Source of all values: a machine-learned model estimating the named method's output, not calculations or measurements. Some random noise has been added.

Q: What is the ML-HSE06 defect binding energy (pair and separate parts all uncharged, positive means bound) for Re substituting for Ge paired with Li at an interstitial site at nearest-neighbour distance in germanium? A: 1.76 eV.
The ML-HSE06 number for the binding energy of the nearest-neighbour configuration of one Sb atom in place of a host O atom and the Mg_Al substitutional defect in θ-Al2O3 (remark: all defects neutral) is 2.16 eV.
For a system consisting of substitutional Pd with Pt occupying one Ge site as its nearest neighbour in Ge, the ML-HSE06 neutral-pair binding energy is about 0.3 eV.
The bulk-to-interface transfer energy (dopant energy at the best interface site minus that in the semiconductor) that ML-r2SCAN assigns to Te substituting for Si placed at the ScRh3 (relaxed from COD 2310176)-on-Si(001) interface (remark: an idealized interface) is about -1.8 eV.
Q: What is the ML-r2SCAN interfacial segregation energy (energy at the preferred interface site, taking the semiconductor interior as zero) for the Zr interstitial at the plane of contact between ScGa2 and SiGe(001) (remark: an idealized interface)? A: -1.8 eV.
[ML-HSE06] The overall binding energy for a vacancy whose nearest neighbours include one Ge and two Mg in silicon (remark: all defects neutral) is about 5.0 eV.
The ML-r2SCAN+rVV10 data give the relaxed work of separation (cost per unit area of detaching the film, with the impurity on the more favourable face) for Ni(001) deposited over F at 5.4 atoms per nm² on Ta-ended ε-TaN-type TaN(0001) (remark: this method has passed no lab check, and failed one on pairs that react) as about 2.7 J/m².
Turning to the complex formed when the Zr interstitial joins a monovacancy with two Sb substituted in its first shell in silicon (remark: all defects neutral), the ML-HSE06 interstitial trapping energy amounts to 2.4 eV.
Result for Cr(110) bonded to HfO2(101) (tetragonal zirconia structure) with 6.2 atoms of Mn per square nanometre in between (remark: not checked against measurements), ML-r2SCAN level, work of separation after relaxation: about 1.2 J/m2.
Evaluating the pair binding strength (energy by which the neutral pair lies below its separate neutral constituents) for a defect pair in Al2O3 (R-3c) with a single Bi atom replacing O next to the N_O substitutional defect with ML-HSE06 gives 1.7 eV.
For the Co_i defect added to a complex of one vacancy and two Te on adjoining lattice sites in Ge (remark: all defects neutral), ML-HSE06 gives the incremental interstitial binding energy as 2.70 eV.
Our ML-r2SCAN estimate of the relaxed work of separation for the interface between TiN(001) and CrB-type VB(111) containing a sheet density of 7.6e14 P atoms per cm² (remark: not checked against measurements) is 0.3 J/m².
With ML-r2SCAN, the relaxed work of adhesion for an interface holding 3.0 C atoms per square nanometre between In(101) and N-ended TaN(0001) (tungsten carbide structure) (remark: not checked against measurements) is 1.7 J/m2.
ML-HSE06 | a pair of adjacent defects in Al2O3 (C2/m) comprising the Bi-on-O substitution and one Cr atom in an interstitial position | pair binding energy (energy of the isolated neutral defects minus that of the neutral pair) | about 4.2 eV
